# Output of a DFT surrogate for possibly hypothetical materials (not first-principles results)

caesium calcium iodide (CsCaI<sub>3</sub>) [Cmcm, No. 63]
functional: ML-r²SCAN
static dielectric constant: 7.2

Al2 Ni1 S3 [Cmc2<sub>1</sub>, No. 36]
functional: ML-r²SCAN
static dielectric constant: 10.0

Al4 Ba1 Ca1 O8 [P2<sub>1</sub>/c, No. 14]
functional: ML-r²SCAN
static dielectric constant: 10.0

Zr2Sb2S7 [Imm2]
functional: ML-r2SCAN+rVV10 and PBEsol+U
static dielectric constant: 25.2

Al2 F8 Mg1 [C2/c, No. 15]
functional: ML-r2SCAN and r2SCAN+rVV10
static dielectric constant: 4.68

C1 I1 N1 Pb1 [P3m1, No. 156]
functional: ML-r²SCAN
static dielectric constant: 23.7

Mg4 Mn2 O12 Ta3 [Pmn2<sub>1</sub>, No. 31]
functional: ML-r²SCAN
static dielectric constant: 17.9

Ba3 Se8 V2 [Cmce, No. 64]
functional: ML-r2SCAN0
static dielectric constant: 14.4

Nd2 O6 Ti1 V1 [C2/c, No. 15]
functional: ML-PBEsol+U
static dielectric constant: 27.1

As1 P1 Si1 Zn1 [Cc, No. 9]
functional: ML-r²SCAN
static dielectric constant: 11.8

Fe1 H5 Rb3 [I4/mcm, No. 140]
functional: ML-r2SCAN and HSE06
static dielectric constant: 7.7

CdGa2S4 [Fd-3m]
functional: ML-r²SCAN
static dielectric constant: 14.6